The following values are all machine-learning estimates of the named functional's results, rather than calculations or measurements. Some random noise has been added.

Based on ML-predicted HSE06, the defect-pair binding energy (all species neutral, positive for attraction) for a defect pair in monolayer WSe2 with Ca substituting for W next to Zn substituting for W is estimated at 0.8 eV.
ML-predicted HSE06 pair binding strength (energy by which the neutral pair lies below its separate neutral constituents) for the 1NN complex of Fe on the Ti sublattice with the W interstitial in tetragonal SrTiO3: 4.8 eV.
Modelling an interstitial Cr atom at the amorphous Ti0.8B0.2O1.63N0.18/SiGe(001) interface (remark: an idealized interface; a learned potential made the glass) with ML-predicted r2SCAN, one finds that the interface segregation energy (lowest-energy interface site minus semiconductor bulk site) is -0.4 eV.
For one Ta atom in an interstitial position placed at the ScPd2Ga-on-Si(001) interface (remark: an idealized interface), we find the ML-predicted r2SCAN segregation energy per dopant atom to be about -1.61 eV.
Entry for a defect pair in SiGe (F-43m) with a single Fe atom replacing Si next to the Ag interstitial (remark: all defects neutral): ML-predicted HSE06 defect-defect binding energy = about 1.62 eV.
Turning to Fe occupying one Ti site and one Bi atom in place of a host Ti atom in adjacent positions in the anatase TiO2 lattice, the ML-predicted HSE06 pair binding strength (energy by which the neutral pair lies below its separate neutral constituents) amounts to 3.4 eV.
If you need the defect-defect binding energy for the 1NN complex of a single Mn atom replacing Si with P at a site normally held by Si in silicon (remark: all defects neutral), ML-predicted HSE06 gives 2.2 eV.
According to ML-predicted HSE06, the pair binding energy (energy of the isolated neutral defects minus that of the neutral pair) for a single Br atom replacing O as a nearest neighbour of the Bi-on-O substitution in BeO (P63mc) equals 3.39 eV.
Applied to the Na(110)/Si-ended FeSi-type CoSi(111) interface with a sheet density of 1.3e15 C atoms per cm² (remark: not checked against measurements), ML-predicted r2SCAN gives the relaxed film-substrate work of separation as 1.5 J/m2.
We consider a substitutional Mg atom at the interface that Si(111) forms with PdCu3 (remark: an idealized interface), for which the ML-predicted r2SCAN dopant segregation energy (best interface site relative to the semiconductor interior, negative if the interface is preferred) is about -3.0 eV.
Evaluating the separation energy per unit area (after relaxation, impurity kept on the side that minimizes the energy) for the CuPd(110)/delafossite-type PtCoO2(11-20) interface after the addition of 1.1e15 atoms/cm² of S (remark: not checked against measurements) with ML-predicted r2SCAN gives about 1.05 J/m2.
